Estimates, from a fitted model

Columns: ML-estimated band-gap energy [eV]; ML-estimated θ_D [kelvin]; ML-estimated low-frequency dielectric constant
CuCrZnO<sub>3</sub> [Cmcm] = 2.66, 450, 11
Al2CdF8 = 8.64, 440, 5.5
KBi<sub>4.8</sub>Yb<sub>0.2</sub>S<sub>8</sub> = 0.98, 190, 56
Cu<sub>2</sub>ZnSn<sub>0.2</sub>Pb<sub>0.8</sub>S<sub>4</sub> [I-4] = 1.23, 270, 13
Ga<sub>0.26</sub>In<sub>0.74</sub>As<sub>0.92</sub>Sb<sub>0.08</sub> = 0.49, 260, 15
Cs<sub>2</sub>Sn<sub>0.94</sub>In<sub>0.06</sub>I<sub>5.95</sub> = 1.23, 98, 8
FeMn<sub>4</sub>O<sub>5</sub> = 3.03, 470, 19
Ba<sub>1.8</sub>Ca<sub>1.2</sub>Co<sub>2</sub>O<sub>5</sub>Cl<sub>2</sub> = 1.87, 300, 12